At the ML-r2SCAN+rVV10 level, Li(AsH3)B3H8 in Pc shows a vibrational free energy (1000 K) of 9 meV/atom.
At the ML-r2SCAN level, LiBaB3Se6 in Cc shows a largest longitudinal e of 0.12 C/m².
At the ML-r2SCANh level, Zr3TiSn4O12 in Pm shows a predicted band gap with spin-orbit coupling of 3.13 eV.
At the ML-r2SCAN shifted to the HSE06 gap level, the zinc strontium molybdenum oxide Zn₂SrMoO₆ in P2₁/c, monoclinic shows a refractive index at 589 nm of 2.24.
According to ML-r2SCAN, the La-Fe-Cu compound LaFeCu₆ in P4/mmm, tetragonal has a size of the spin polarisation at Fermi level of 0.0 %.
At the ML-r2SCAN+rVV10 level, the lanthanum bismuth ruthenium sulfide La₄BiRuS₂ in Imma, orthorhombic shows a least unscreened plasma energy over polarisations of 1.94 eV.
According to ML-r2SCAN, the magnesium platinum antimonide MgPt₆Sb in P4/mmm, tetragonal has an interband ε2 (5 eV) of 7.07.
At the ML-r2SCAN+rVV10 level, the (1 0 1) surface plane of Al₂SbGa in I4̄2d, tetragonal shows a filled surface states above valence top of 0.303 eV.
At the ML-r2SCAN level, Zn3Al2P4 in Pnnm shows a strongest infrared line's intensity of 910 km/mol.
At the ML-r2SCAN level, the Au-Zn-Ga-Sn compound Au₇Zn₂GaSn₂ in Cmmm, orthorhombic shows a colour CIELAB (L*) of 90.2.
At the ML-r2SCAN level, Mo2Pd3 in I4/mmm shows a lead of parallel spins over the best other order of -3 meV per magnetic atom.
According to ML-r2SCAN+rVV10, HgSc₄ZrAs₂S₅ in R3̄m, rhombohedral has an interband ε2 (1.5 eV) of 4.79.